Estimated by a model fitted to DFT

Within surrogate HSE06, the Be_i defect with the S-on-O substitution as its nearest neighbour in monoclinic HfO2 is found to have an energy lowering upon pairing, S_O(0) + Be_i(+2) → S_O–Be_i(+2) of 0.31 eV.
The Ge_C-Pt_C complex in 4H-SiC in P63mc was studied in surrogate HSE06, where its binding energy (positive if they attract) (Ge_C(0) + Pt_C(+2) → Ge_C–Pt_C(+2)) equals 0.29 eV.
A single Ni atom replacing Mg as a nearest neighbour of the Zn_Mg substitutional defect in MgO in Fm-3m was studied in ML-HSE06, where its binding energy (positive if they attract) (Ni_Mg(0) + Zn_Mg(0) → Ni_Mg–Zn_Mg(0)) equals 0.17 eV.
The first-neighbour pair formed by Fe at a site normally held by Ga and a single Hf atom replacing Ga in wurtzite GaN was studied in ML-HSE06, where its binding energy (positive if they attract) (Fe_Ga(-1) + Hf_Ga(+1) → Fe_Ga–Hf_Ga(0)) equals 0.7 eV.
Within surrogate HSE06, a complex of scandium at an aluminum site and interstitial chromium in θ-Al2O3 is found to have a fixed-charge binding energy for Sc_Al(0) + Cr_i(0) → Sc_Al–Cr_i(0) of 0.47 eV.